ML-r2SCAN+rVV10 gives monolayer MoS2 on ZrC(100) a work of separation without relaxation of 0.58 J m-2.

ML-r2SCAN+rVV10 predicts that monolayer α-In2Se3 (tetrahedral In down) on TiN(110) has a work of separation without relaxation of 2.77 J m-2.

ML-r2SCAN+rVV10 gives monolayer arsenene contacted by 1T-TaSe2 a work of separation without relaxation of 0.28 J m-2.

ML-r2SCAN+rVV10 predicts that monolayer SnS2 contacted by ZrC(100) has a work of separation without relaxation of 0.92 J m-2.

ML-r2SCAN+rVV10 predicts that monolayer antimonene contacted by Cu3Au(111) has a work of separation without relaxation of 1.13 J m-2.

ML-r2SCAN+rVV10 predicts that monolayer PtS2 on Sn(101) has a work of separation without relaxation of 0.48 J m-2.

ML-r2SCAN+rVV10 gives monolayer PdSe2 on Ga(010) a work of separation without relaxation of 2.38 J m-2.

ML-r2SCAN+rVV10 predicts that monolayer ZrNCl on Sn(100) has a work of separation without relaxation of 0.29 J m-2.

ML-r2SCAN+rVV10 predicts that monolayer PdS2 on Rh(111) has a work of separation without relaxation of 2.08 J m-2.

ML-r2SCAN+rVV10 gives monolayer phosphorene on TiSe2 a work of separation without relaxation of 0.29 J m-2.

ML-r2SCAN+rVV10 predicts that monolayer BiOBr contacted by NbS2 has a work of separation without relaxation of 0.23 J m-2.

ML-r2SCAN+rVV10 gives monolayer ZrNCl on Ti(0001) a work of separation without relaxation of 1.57 J m-2.

ML-r2SCAN+rVV10 predicts that monolayer ZrNCl contacted by ZrTe2 has a work of separation without relaxation of 0.21 J m-2.

ML-r2SCAN+rVV10 gives monolayer MoTe2 on Zn(10-10) a work of separation without relaxation of 0.43 J m-2.

ML-r2SCAN+rVV10 predicts that monolayer BiOCl contacted by Rh(111) has a work of separation without relaxation of 0.57 J m-2.

ML-r2SCAN+rVV10 gives monolayer phosphorene on RuO2(110) a work of separation without relaxation of 2.14 J m-2.

ML-r2SCAN+rVV10 gives monolayer α-In2Se3 (tetrahedral In down) on TiN(100) a work of separation without relaxation of 0.57 J m-2.

ML-r2SCAN+rVV10 predicts that monolayer MoSSe (S side down) contacted by In(001) has a work of separation without relaxation of 0.45 J m-2.

ML-r2SCAN+rVV10 predicts that monolayer Bi2Se3 contacted by 1T-TaSe2 has a work of separation without relaxation of 0.26 J m-2.

ML-r2SCAN+rVV10 predicts that monolayer WS2 contacted by VN(100) has a work of separation without relaxation of 0.57 J m-2.

ML-r2SCAN+rVV10 gives monolayer PdSe2 contacted by Td-WTe2 a work of separation without relaxation of 0.28 J m-2.

ML-r2SCAN+rVV10 gives monolayer Bi2Te3 on ZrC(100) a work of separation without relaxation of 0.51 J m-2.

ML-r2SCAN+rVV10 gives monolayer SnS2 on Mg(0001) a work of separation without relaxation of 7.94 J m-2.

ML-r2SCAN+rVV10 predicts that monolayer HfS2 on Ru(10-10) has a work of separation without relaxation of 2.10 J m-2.

ML-r2SCAN+rVV10 gives monolayer BiOBr on NbC(100) a work of separation without relaxation of 0.45 J m-2.

ML-r2SCAN+rVV10 gives monolayer PtS2 contacted by NbC(100) a work of separation without relaxation of 1.12 J m-2.

ML-r2SCAN+rVV10 predicts that monolayer GeSe contacted by ZrC(100) has a work of separation without relaxation of 1.03 J m-2.

ML-r2SCAN+rVV10 gives monolayer PtSe2 on Cd(0001) a work of separation without relaxation of 0.57 J m-2.

ML-r2SCAN+rVV10 gives monolayer α-In2Se3 (tetrahedral In down) contacted by Ru(10-11) a work of separation without relaxation of 4.20 J m-2.

ML-r2SCAN+rVV10 predicts that monolayer SnSe contacted by Al(111) has a work of separation without relaxation of 0.61 J m-2.

ML-r2SCAN+rVV10 predicts that monolayer SnSe2 on NiAl(110) has a work of separation without relaxation of 4.49 J m-2.

ML-r2SCAN+rVV10 gives monolayer HfS2 contacted by ZrC(100) a work of separation without relaxation of 0.76 J m-2.